Estimated by a model fitted to DFT

Calculations on an YGe3 (001) (Cmcm)/TaN (10-10) (P-6m2) stack with estimated r²SCAN+rVV10 yield a separation work of 1.4 J/m2. Calculations on a Bi2Ru2O7 (111) (Fd-3m)/CoSi2 (111) (Fm-3m) stack with estimated r²SCAN+rVV10 yield a separation work of 3.1 J/m2. Calculations on a Cd (0001) (P63/mmc)/Nb3Au (100) (Pm-3n) stack with estimated r²SCAN+rVV10 yield a separation work of 2.4 J/m2. Calculations on I4/mcm Fe2B(001) on R-3c TeO3(01-12) with estimated r²SCAN+rVV10 (remark: this method failed a lab check: work of separation) yield a separation work of 5 J/m2. Calculations on a LiTl (100) (Pm-3m)/Ge4As2Te7 (0001) (R-3m) stack with estimated r²SCAN+rVV10 (remark: this method failed a lab check: work of separation) yield a separation work of 1 J/m2. Calculations on a Sr (0001) (P63/mmc)/Ru7B3 (0001) (P63mc) stack with estimated r²SCAN+rVV10 yield a separation work of 2.8 J/m2. Calculations on a CaSnO3 (001) (Pnma)/LiBr (110) (Fm-3m) stack with estimated r²SCAN+rVV10 yield a separation work of 1.1 J/m2. With estimated r²SCAN+rVV10, we obtain for an YSi2 (11-20) (P6/mmm)/Ag2BaSnS4 (010) (I222) stack (remark: this method failed a lab check: work of separation) a separation work of 0.6 J/m2. Calculations on P63/mmc RhTe(10-11) on R-3m RbDyO2(10-14) with estimated r²SCAN+rVV10 (remark: this method failed a lab check: work of separation) yield a separation work of 0.8 J/m2.